{"formula": "LaSi2 on AlGaAs2(110)", "xc": "ML-r2SCAN", "energy per unit interface area [J m⁻²]": 0.01}
{"formula": "Ca5Si3/AlGaN2(10-10) stack", "xc": "ML-r2SCAN", "energy per unit interface area [J m⁻²]": 0.73}
{"formula": "ScNiSi on ZnO(10-10)", "xc": "ML-r2SCAN", "energy per unit interface area [J m⁻²]": -1.63}
{"formula": "TaPd2/GaN(000-1) stack", "xc": "ML-r2SCAN", "energy per unit interface area [J m⁻²]": 1.56}
{"formula": "Ca5Si3/O-terminated diamond(110) stack", "xc": "ML-r2SCAN", "energy per unit interface area [J m⁻²]": -2.45}
{"formula": "Ca2N/Si(100) stack, with Cl segregated at the interface", "xc": "ML-r2SCAN", "energy per unit interface area [J m⁻²]": -0.63}
{"formula": "RhTe2/GaN(10-10) stack", "xc": "ML-r2SCAN", "energy per unit interface area [J m⁻²]": 1.62}
{"formula": "PdGe/AlGaAs2(110) stack", "xc": "ML-r2SCAN", "energy per unit interface area [J m⁻²]": 0.83}